# Neural-network predictions for known or invented materials (not calculations)

formula	symmetry	system	theory	remark	result
a-Co57Si34C9	-	-	ML-r²SCAN	a learned potential made the glass	E_form -0.09 eV atom⁻¹
bilayer La2GeI2	-	-	ML-r2SCAN+rVV10	this method failed a lab check	interfacial work of separation 0.197 J/m²
amorphous Si86La14 oxide	-	-	ML-r²SCAN	a learned potential made the glass	predicted energy gap including band tails 4.60 eV
rhombohedral Fe3GaAl	R-3m, #166	-	ML-r²SCAN	-	plasma frequency 3.70 eV
hexagonal K2LiSb	P63/mmc, #194	-	ML-r2SCAN+rVV10	-	hole eff. mass 2.07 m_0
amorphous 49.5SiO2-34.1HfO2-9.9In2O3-6.6WO3 (mol%)	-	-	ML-r2SCAN+rVV10	a learned potential made the glass	Young's modulus E 83 GPa
orthorhombic Ni3BO	Cmcm, #63	-	ML-r²SCAN	-	enthalpy of formation -0.49 eV atom⁻¹
orthorhombic K2YAgS6	Pbam, #55	-	ML-HSEsol	-	static relative permittivity 9.0
monoclinic ScB26As27	C2, #5	-	ML-r²SCAN	-	enthalpy of formation -0.09 eV atom⁻¹
(100)-oriented monoclinic Al12Zr35N25 surface	C2/m, #12	-	ML-r²SCAN	-	ΔE_H* (r2SCAN) -0.89 eV
cubic Ag (elemental silver)	Fm-3m, #225	single molybdenum impurity atom	ML-r²SCAN	-	impurity solution energy relative to its pure element 2.63 eV
monoclinic SrCuSbOSe2	P21/m, #11	-	ML-r²SCAN	-	hole eff. mass 1.71 m_0
cubic NaH(100) with an orthorhombic Sn2S3(101) overlayer	-	-	ML-r2SCAN+rVV10 with HSE06 band edges	-	valence band offset Ev(Sn2S3) − Ev(NaH) 0.45 eV
trigonal NaAgGa2O4	P-3m1, #164	-	ML-r2SCAN+rVV10	-	electron effective mass m* 0.39 m_0
UPd2In2	I4/mmm	-	ML-r²SCAN	-	enthalpy of formation -0.49 eV atom⁻¹
(10-110)-oriented rhombohedral MgCoO2 surface	R-3m, #166	from the bulk band edges	ML-r2SCAN+U	-	IP 4.70 eV
monoclinic Ca2Ru4Sb3Te	Pm, #6	-	ML-HSE06	-	predicted bandgap energy 0.00 eV
monoclinic La3Mg3SbAs2O3	C2/m, #12	-	ML-HSE06	-	enthalpy of formation -2.14 eV atom⁻¹
(211)-oriented tetragonal Fe6TcIr surface	I4/mmm, #139	-	ML-r²SCAN	-	electron work function 4.30 eV
rhombohedral Ta2NbB6	R-3m, #166	-	ML-r²SCAN	-	predicted bandgap energy 0.00 eV
amorphous SiO2/HfO2 with an oxide layer of 50% Be and 50% Ti	-	-	ML-r²SCAN	a learned potential made the glass; this method failed a lab check; the HfO2 is largely crystalline	Vt shift 0.030 V
bilayer SnP2S6	-	-	ML-r2SCAN+rVV10	this method failed a lab check	interfacial work of separation 0.245 J/m²
Fe64Au36 metallic glass (2.359 g/cm3)	-	-	ML-r²SCAN	a learned potential made the glass	static dielectric constant ε0 16.3
tetragonal Zn3BeTe4	I-42m, #121	promethium replacing zinc	ML-HSE06	further charges may be stable; 4f levels left out	charge-state transition level (0/1+) referenced to the VBM 1.96 eV